However they are worded, all statements below give machine-learned estimates of the named method's results, not calculations or measurements. Some random noise has been added.

For carbon on the sulfur site paired with silver on the tungsten site (C<sub>S</sub>–Ag<sub>W</sub>) in 2H-WS<sub>2</sub> (No. 194), the binding energy for neutral defects (positive if bound) at the surrogate HSE level of theory is about 1.33 eV.
Result for the Co_i defect placed at the Ti₂Pd-on-Ge(110) interface (remark: an idealized interface), surrogate r²SCAN level, segregation energy (dopant energy at the best interface site minus that inside the semiconductor): about -2.9 eV.
Modelling the Au_i defect where Sc₃Si₅ meets Si(100) (remark: an idealized interface) with surrogate r²SCAN, one finds that the bulk-to-interface segregation energy is -1.55 eV.
In surrogate r²SCAN, the dopant segregation energy (positive if the dopant prefers the semiconductor interior to every interface site) associated with an interface between CoSi and Si(111) containing S on a host lattice site (remark: an idealized interface) is -1.57 eV.
What does surrogate r²SCAN give for the bulk-to-interface segregation energy of the Cu₃Se₂ (relaxed from COD 9009856)/Si(100) heterointerface hosting an extra Ag atom between lattice sites (remark: an idealized interface)? -2.1 eV.
The predicted interface segregation energy for an extra Ag atom between lattice sites placed at the PtAl₂-on-Ge(100) interface (remark: an idealized interface), using surrogate r²SCAN, is -1.7 eV.
Entry for the CuAu(101)/Ta₂Si(112) interface with 5.7e14 atoms/cm² of P (remark: this method has passed no lab check, and failed one on pairs that react): surrogate r2SCAN+rVV10 relaxed work of separation = 1.77 J m-2.
Our surrogate r2SCAN+rVV10 estimate of the relaxed work of separation for a film of Ir(001) on Y₂O₃(110) with 3.8 atoms/nm² of Cr at the interface (remark: this method failed a lab check: a work of adhesion's change between two substrates) is 1.9 J m-2.
Going by surrogate HSE, the pair binding energy (neutral defects, energy released on pairing) for the As–Sb complex (AsC–SbC) in zinc-blende SiC should be -0.1 eV.
For a substitutional N dopant neighboring a substitutional Zn dopant (NGe–ZnGe) in diamond-cubic germanium (No. 227), the binding energy (positive if they attract) (between neutral defects) expected from surrogate HSE is 1.59 eV.
